Estimates, from a fitted model

# ML-estimated band gap energy [eV]; ML-estimated volume per atom [Å³]; ML-estimated bulk modulus [GPa]
BaRu0.15Zr0.85O3 is 2.41 14.42 160
Bi1.04Sb0.96Se2.73S0.27 is 0.85 27.1 36
Pt0.25Pb0.75O2 is 1.27 12.99 150
Hg0.99Cd0.01S is 1.76 24.1 27
La1.99Eu0.01O2Se (P-3m1) is 3.77 20.5 90
Cd3N2 is 0.41 15.48 110
Si0.7Ti0.3O2 is 4.20 12.24 90
Zn0.42Pd0.58SeO3 is 2.46 14.35 37
Zn2ZrSe4 is 1.28 23.8 44
CuAlF4 is 4.75 11.82 72
Mo6Y2YbAs4S16 is 0.76 19.83 74
Cs3Sb6S10I is 1.93 30.3 19
Ca0.2Au0.8Cl3 (P21/c, #14) is 2.17 27.3 13
Cs6I4S is 3.83 47.9 12
Ga0.05Si0.95 is 0.99 20.5 90
AuBiSe2 is 0.40 24.8 62
Sm2Se0.25S0.75O2 is 3.73 17.86 120
KIn3Se5 is 2.09 30.0 21
ZnO0.96S0.04 is 3.18 12.30 140
CdCu2GeSSe3 is 1.50 22.2 66
Al0.8B0.2N is 5.91 9.71 220
GeZn2Se4 is 2.11 23.8 45
Br2Nb2MoO10 is 2.62 15.59 42
LaAg2O3 is 1.55 15.42 100